strontium tantalum oxide (Sr$_{14}$Ta$_6$O$_{29}$) [No. 1] was studied in ML-r2SCAN, where its hole effective mass m$_p$* equals 15 mₑ.
Ca2ZnSbP [Cmc21] was studied in ML-r²SCAN+rVV10, where its hole effective mass m$_p$* equals 0.27 mₑ.
GeS$_3$ [No. 24] was studied in ML-r²SCAN+rVV10, where its hole effective mass m$_p$* equals 1.7 mₑ.
Within ML-r2SCAN, Na$_4$P$_2$Te$_6$·4H$_2$O [No. 64] is found to have a hole effective mass m$_p$* of 0.7 mₑ.
Se$_{13}$H$_8$BrN$_3$O [No. 2] was studied in ML-r²SCAN+rVV10, where its hole effective mass m$_p$* equals 4 mₑ.
Within ML-r²SCAN+U, radium magnesium cobalt oxide (RaMgCo$_2$O$_5$) [No. 61] is found to have a hole effective mass m$_p$* of 11 mₑ.
Within ML-r²SCAN+U, gallium aluminum cobalt oxide (GaAlCo$_2$O$_6$) [No. 146] is found to have a hole effective mass m$_p$* of 5 mₑ.
Within ML-r²SCAN+rVV10, yttrium indium selenide (YInSe$_3$) [No. 12] is found to have a hole effective mass m$_p$* of 0.8 mₑ.
Within ML-r2SCAN, MgZn$_3$Ga$_2$Bi$_6$S$_{16}$ [No. 166] is found to have a hole effective mass m$_p$* of 1.1 mₑ.
Within ML-r²SCAN+rVV10, CdBr2Cl3 [P1] is found to have a hole effective mass m$_p$* of 4 mₑ.
Within ML-r²SCAN+rVV10, silver potassium telluride (AgKTe$_5$) [No. 8] is found to have a hole effective mass m$_p$* of 0.27 mₑ.
neptunium pentafluoride (NpF$_5$) [No. 15] was studied in ML-r²SCAN+U+rVV10, where its hole effective mass m$_p$* equals 26 mₑ.
Within ML-r²SCAN+rVV10, C$_{12}$H$_{10}$I$_4$Cs$_2$N$_4$ [No. 2] is found to have a hole effective mass m$_p$* of 3 mₑ.
barium tin telluride (Ba$_2$SnTe$_4$) [No. 11] was studied in ML-HSE06+SOC, where its hole effective mass m$_p$* equals 0.4 mₑ.
Within ML-HSE06 with spin-orbit coupling where it matters, averaged at 300 K, over all directions, lead mercury selenide (Pb$_3$Hg$_2$Se$_5$) [No. 119] is found to have an average hole effective mass (HSE06) of 0.5 mₑ.
Within ML-r2SCAN, strontium silver zirconium selenide (Sr$_2$Ag$_2$ZrSe$_5$) [No. 12] is found to have a hole effective mass m$_p$* of 0.5 mₑ.